Surrogate-model predictions

Formula	Theory	Remark	Work of interfacial separation [J m⁻²]
tetragonal Hf3Si2(100) on trigonal Sb2Te(0001)	surrogate r2SCAN+rVV10	-	2
bixbyite Ho2O3(100) on vacancy-ordered double perovskite Cs2ZrCl6(100)	surrogate r2SCAN+rVV10	-	0.6
Fm-3m Al(111) on P4/nmm PbBrF(001)	surrogate r2SCAN+rVV10	this method failed a lab check: work of separation	0.3
tetragonal TiAl3(001) on orthorhombic BaZnOS(010)	surrogate r2SCAN+rVV10	this method failed a lab check: work of separation	1.1
I4/mmm WSi2(101) on Pm-3m ScAl3(100)	surrogate r2SCAN+rVV10	-	2.8
Cmcm CaAg(010) on Pm-3m LaPb3(100)	surrogate r2SCAN+rVV10	-	1.2
C49 HfGe2(010) on face-centered cubic Au(100)	surrogate r2SCAN+rVV10	-	2.7
trigonal CdAs2O6(10-12) on monoclinic MgWO4(010)	surrogate r2SCAN+rVV10	-	1
WC-type ZrTe(11-20) on trigonal Pd3P2S8(0001)	surrogate r2SCAN+rVV10	this method failed a lab check: work of separation	0.8
tetragonal PaAs2(001) on cubic ScPd3(111)	surrogate r2SCAN+rVV10	-	2.5
D03 LaMg3(111) on orthorhombic Ca2Sn(100)	surrogate r2SCAN+rVV10	this method failed a lab check: work of separation	1.6
cubic ZrMo2(100) on cubic antiperovskite K3OI(100)	surrogate r2SCAN+rVV10	this method failed a lab check: work of separation	2.4
tetragonal Ba2Nb5O9(001) on B2 SmRh(111)	surrogate r2SCAN+rVV10	-	2.4
Pm-3n W(100) on P42/mnm RuO2(110)	surrogate r2SCAN+rVV10	-	4.2
cubic FeSi(100) on orthorhombic PbCl2(001)	surrogate r2SCAN+rVV10	-	0.8
Pm-3n Nb3Te(111) on P63/mmc BN(0001)	surrogate r2SCAN+rVV10	this method failed a lab check: work of separation	0.7